Estimates from a network trained on simulations for materials that may not exist:

Within ML-r2SCAN+U shifted to the HSE06 gap, LuTaV2O6 in R3 is found to have a long-wavelength Δn of 0.05. Tl₂MgSnS₄ in I4̄2m was studied in ML-r2SCAN+rVV10 shifted to the HSE06 gap, where its long-wavelength Δn equals 0.13. TbGdTe2Cl2 in Pmmn was studied in ML-r2SCAN+rVV10 shifted to the HSE06 gap, where its long-wavelength Δn equals 0.3. Ra₂P₂O₇ in Amm2 was studied in ML-r2SCAN shifted to the HSE06 gap, where its long-wavelength Δn equals 0.013. Within ML-r2SCAN+U shifted to the HSE06 gap, Cr₃Sb(MnO₄)₆ in P3̄m1 is found to have a long-wavelength Δn of 0.15. LiTlThTe3 in Cmcm was studied in ML-r2SCAN+rVV10 shifted to the HSE06 gap, where its long-wavelength Δn equals 0.13. Ca₃As₄ in Fdd2 was studied in ML-r2SCAN+rVV10 shifted to the HSE06 gap, where its long-wavelength Δn equals 0.5. Within ML-r2SCAN shifted to the HSE06 gap, CHCuN7 in P212121 is found to have a long-wavelength Δn of 0.4. Within ML-r2SCAN shifted to the HSE06 gap, YBi₃Ti₃O₁₂ in Pc is found to have a long-wavelength Δn of 0.04. Within ML-r2SCAN shifted to the HSE06 gap, Li4Bi3US8 in R-3m is found to have a long-wavelength Δn of 0.19. Al₆TcSi₁₆SeO₄₈ in P1 was studied in ML-r2SCAN+rVV10 shifted to the HSE06 gap, where its long-wavelength Δn equals 0.04. Within ML-r2SCAN+rVV10 shifted to the HSE06 gap, B₇H₁₀NO₆P in P1̄ is found to have a long-wavelength Δn of 0.10. K₂CuAlSe₂ in Ibam was studied in ML-r2SCAN shifted to the HSE06 gap, where its long-wavelength Δn equals 0.15. KCs(HF₂)₂ in I422 was studied in ML-r2SCAN shifted to the HSE06 gap, where its long-wavelength Δn equals 0.014. Within ML-r2SCAN+U shifted to the HSE06 gap, LiNi₂Pa₃O₁₀ in P2₁/m is found to have a long-wavelength Δn of 0.09. Within ML-r2SCAN+U shifted to the HSE06 gap, TiTaO₄ in Cmm2 is found to have a long-wavelength Δn of 0.19. C₆H₁₃N₃O₁₁Si₂Cd₂ in P1̄ was studied in ML-r2SCAN+rVV10 shifted to the HSE06 gap, where its long-wavelength Δn equals 0.09. RbLi₃SnO₄ in I4₁/a was studied in ML-r2SCAN shifted to the HSE06 gap, where its long-wavelength Δn equals 0.013. Within ML-r2SCAN shifted to the HSE06 gap, Ba₄Sn₂TeO₁₂ in R3m is found to have a long-wavelength Δn of 0.03. Within ML-r2SCAN+U shifted to the HSE06 gap, CoPdPt₂O₆ in Cm is found to have a long-wavelength Δn of 0.24. Within ML-r2SCAN+U shifted to the HSE06 gap, Zn₄Mo₃RuF₂₀ in C2/c is found to have a long-wavelength Δn of 0.03. Sr₃MgGe₂O₈ in P3̄m1 was studied in ML-r2SCAN shifted to the HSE06 gap, where its long-wavelength Δn equals 0.07. K2SrMo2O8 in R-3m was studied in ML-r2SCAN shifted to the HSE06 gap, where its long-wavelength Δn equals 0.018. Within ML-r2SCAN shifted to the HSE06 gap, Cs2Zn2O3 in C2/m is found to have a long-wavelength Δn of 0.06.